Rough figures, taken from calculations and perturbed at random

| formula | symmetry | case | theory | remark | result |
|---|---|---|---|---|---|
| monoclinic hafnium oxide | - | barium dopant on a hafnium site complexed with an yttrium dopant on a hafnium site (BaHf–YHf) | approximate HSE06 | Ba_Hf–Y_Hf(0) has rearranged away from the named sites; the host may rearrange around Ba_Hf–Y_Hf(0); Ba_Hf–Y_Hf(-1) has rearranged away from the named sites; the host may rearrange around Ba_Hf–Y_Hf(-1) | E(-1/0) - E_VBM 0.86 eV |
| 4H-silicon carbide | - | beryllium dopant on a silicon site complexed with a scandium dopant on a silicon site (BeSi–ScSi) | approximate HSE06 | Be_Si–Sc_Si can rearrange into a lower defect | E(-2/-1) - E_VBM 1.44 eV |
| monoclinic ZrO2 | P21/c | Ca on Zr's site next to N on O's site | approximate HSE06 | - | E(+2/+3) - E_VBM 1.46 eV |